A fitted model's guesses (not calculations):

formula & space group & functional & result \\
\hline
LaCoMg2S4 & Cmcm & ML-HSE06 & ion-clamped dielectric constant 7.2 \\
CoH$_{18}$C$_{20}$N$_4$O$_9$ & No. 74 & ML-r²SCAN+U and HSE06 & ion-clamped dielectric constant 2.8 \\
LiInF4 & I41/a & ML-r²SCAN0 & ion-clamped dielectric constant 2.2 \\
PuF$_4$ & No. 141 & ML-HSE06 & ion-clamped dielectric constant 2.7 \\
RbAsSe$_2$ & No. 14 & ML-r²SCAN & clamped-ion permittivity ε$_∞$ computed with the r2SCAN functional 5.4 \\
CsInBi2Sb2 & Pnma & ML-r²SCAN & ion-clamped dielectric constant 15 \\
Al$_6$Ge$_4$Mo$_2$O$_{21}$ & No. 154 & ML-r²SCAN+U and HSE06 & ion-clamped dielectric constant 3.5 \\
Mg$_6$PdO$_8$ & No. 225 & ML-r²SCAN & ion-clamped dielectric constant 3.6 \\
Sb$_3$N$_5$ & No. 15 & ML-HSE06 & ion-clamped dielectric constant 6.7 \\
CoFeCrO$_4$ & No. 74 & ML-r²SCAN+U and HSE06 & ion-clamped dielectric constant 5.1 \\
ZnAgAlF$_6$ & No. 163 & ML-r²SCAN & ion-clamped dielectric constant 2.2 \\
Rb$_3$CaMnBr$_9$ & No. 162 & ML-r²SCAN & clamped-ion permittivity ε$_∞$ computed with the r2SCAN functional 4.4 \\
Fe2PdS4 & I4/m & ML-r²SCAN and r²SCAN+rVV10 & ion-clamped dielectric constant 12 \\
K$_2$Sc$_2$Hg$_3$Te$_7$S$_9$ & No. 6 & ML-HSE06+D3 & ion-clamped dielectric constant 8 \\
Y$_2$HfO$_5$ & No. 15 & ML-r²SCAN & ion-clamped dielectric constant 4.0 \\
LiMn$_2$AgS$_4$O$_4$ & No. 8 & ML-r²SCAN & clamped-ion permittivity ε$_∞$ computed with the r2SCAN functional 7.1 \\
FeAsO$_4$ & No. 109 & ML-r²SCAN & clamped-ion permittivity ε$_∞$ computed with the r2SCAN functional 5.7 \\
Mg$_2$HfSnO$_6$ & No. 146 & ML-HSE06 & ion-clamped dielectric constant 3.6 \\
Ca$_9$In$_{10}$Ge$_{12}$O$_{48}$ & No. 22 & ML-PBEsol, on the structure from r²SCAN & ion-clamped dielectric constant 3.8 \\
Ga$_3$TiCN$_3$ & No. 6 & ML-r²SCAN & clamped-ion permittivity ε$_∞$ computed with the r2SCAN functional 6.9 \\
Al3CrS6 & R3 & ML-r²SCAN & ion-clamped dielectric constant 7.3 \\
Ca2Mg3Cr5In5O20 & P-3 & ML-r²SCAN+U and HSE06 & ion-clamped dielectric constant 4.2 \\
Tl$_2$YP$_2$S$_7$ & No. 15 & ML-r²SCAN & clamped-ion permittivity ε$_∞$ computed with the r2SCAN functional 5.5 \\
Cs2RbBiF6 & Fm-3m & ML-r²SCAN & ion-clamped dielectric constant 2.3 \\